Surrogate-model predictions

| Crystal | Method | Remark | Result |
|---|---|---|---|
| orthorhombic Y<sub>4</sub>C<sub>5</sub>(010) deposited on monoclinic TaTe<sub>2</sub>(20-1) | surrogate r²SCAN+rVV10 | - | work per unit area to separate the interface into two free surfaces 1.48 J/m2 |
| fcc Rh(110) deposited on orthorhombic K<sub>2</sub>Se<sub>3</sub>(100) | surrogate r²SCAN+rVV10 | this method failed a lab check: work of separation | work per unit area to separate the interface into two free surfaces 2.62 J/m2 |
| cubic LaH<sub>2</sub>(111) deposited on orthorhombic HfTe<sub>5</sub>(010) | surrogate r²SCAN+rVV10 | - | work per unit area to separate the interface into two free surfaces 1.41 J/m2 |
| Fddd TiSi2(111) on C2/c LuNbO4(110) | surrogate r²SCAN+rVV10 | this method failed a lab check: work of separation | work per unit area to separate the interface into two free surfaces 0.9 J/m2 |
| cubic LaSb(100) deposited on cubic LaRu<sub>2</sub>(111) | surrogate r²SCAN+rVV10 | - | work per unit area to separate the interface into two free surfaces 1.49 J/m2 |
| Fdd2 Y3Ge5(010) on P63mc CdSe(11-20) | surrogate r²SCAN+rVV10 | this method failed a lab check: work of separation | work per unit area to separate the interface into two free surfaces 0.98 J/m2 |
| tetragonal CuBSe<sub>2</sub>(110) deposited on cubic Y<sub>2</sub>Ti<sub>2</sub>O<sub>7</sub>(110) | surrogate r²SCAN+rVV10 | - | work per unit area to separate the interface into two free surfaces 0.36 J/m2 |
| bcc W(110) deposited on tetragonal AgAuF<sub>4</sub>(101) | surrogate r²SCAN+rVV10 | this method failed a lab check: work of separation | work per unit area to separate the interface into two free surfaces 3 J/m2 |
| Cmcm CrB(111) on I4/mcm Zr2Ni(211) | surrogate r²SCAN+rVV10 | - | work per unit area to separate the interface into two free surfaces 4.47 J/m2 |
| MAX-phase V<sub>2</sub>GaC(10-10) deposited on trigonal Ag<sub>2</sub>F(01-11) | surrogate r²SCAN+rVV10 | - | work per unit area to separate the interface into two free surfaces 1.85 J/m2 |
| Pm-3m RuAl(100) on P42/mnm V8N(110) | surrogate r²SCAN+rVV10 | - | work per unit area to separate the interface into two free surfaces 7.16 J/m2 |
| hexagonal InN(0001)A deposited on rhombohedral RbHoSe<sub>2</sub>(0001) | surrogate r²SCAN+rVV10 | - | work per unit area to separate the interface into two free surfaces 0.37 J/m2 |
| orthorhombic Sr<sub>2</sub>Ge(001) deposited on hexagonal ZnO(10-10) | surrogate r²SCAN+rVV10 | - | work per unit area to separate the interface into two free surfaces 1.53 J/m2 |
| Mg(0001) on a VSi<sub>2</sub>(11−21) (C40 structure) substrate | surrogate r²SCAN+rVV10 | this method has passed no lab check, and failed one on pairs that react | reversible work per unit area to separate the interface into two free surfaces 1.94 J/m2 |
| cubic LaMg<sub>2</sub>(110) deposited on rhombohedral Ca<sub>2</sub>PI(10-14) | surrogate r²SCAN+rVV10 | this method failed a lab check: work of separation | work per unit area to separate the interface into two free surfaces 0.79 J/m2 |
| hexagonal Hf<sub>2</sub>S(10-10) deposited on rhombohedral RbTmO<sub>2</sub>(0001) | surrogate r²SCAN+rVV10 | this method failed a lab check: work of separation | work per unit area to separate the interface into two free surfaces 0.35 J/m2 |
| hexagonal Sc<sub>5</sub>Ge<sub>3</sub>(10-10) deposited on hexagonal PtSn(10-10) | surrogate r²SCAN+rVV10 | - | work per unit area to separate the interface into two free surfaces 2.46 J/m2 |
| B2 VTc(110) deposited on orthorhombic LaOS(201) | surrogate r²SCAN+rVV10 | this method failed a lab check: work of separation | work per unit area to separate the interface into two free surfaces 2.39 J/m2 |
| Ce(001) on VB(111) (CrB structure) | surrogate r²SCAN+rVV10 | this method has passed no lab check, and failed one on pairs that react | reversible work per unit area to separate the interface into two free surfaces 3.33 J/m2 |
| Fm-3m DyH2(110) on Pn-3m Cu2O(110) | surrogate r²SCAN+rVV10 | this method failed a lab check: work of separation | work per unit area to separate the interface into two free surfaces 2.29 J/m2 |
| orthorhombic Pd<sub>7</sub>Se<sub>4</sub>(110) deposited on loellingite FeAs<sub>2</sub>(001) | surrogate r²SCAN+rVV10 | this method failed a lab check: work of separation | work per unit area to separate the interface into two free surfaces 2.3 J/m2 |
| hexagonal NiSb(10-11) deposited on orthorhombic FeAl<sub>3</sub>Si<sub>2</sub>(100) | surrogate r²SCAN+rVV10 | - | work per unit area to separate the interface into two free surfaces 2.56 J/m2 |
| P-31m Ta2N(10-10) on C2/c LiTa3O8(110) | surrogate r²SCAN+rVV10 | this method failed a lab check: work of separation | work per unit area to separate the interface into two free surfaces 1.7 J/m2 |
| cubic Ti<sub>2</sub>C(110) deposited on C15 YNi<sub>2</sub>(110) | surrogate r²SCAN+rVV10 | - | work per unit area to separate the interface into two free surfaces 4.04 J/m2 |